Estimates for ideal, clean interfaces

P4/mmm CoPt(100) on Fm-3m Cu(110) | ML-predicted r2SCAN+rVV10 | work per unit area to separate the interface into two free surfaces: 3.74 J m⁻²
Mo3Si (111) [Pm-3n] on MoSe2 (0001) [P63/mmc] | ML-predicted r2SCAN+rVV10 (remark: this method failed a lab check: work of separation) | work per unit area to separate the interface into two free surfaces: 1.42 J m⁻²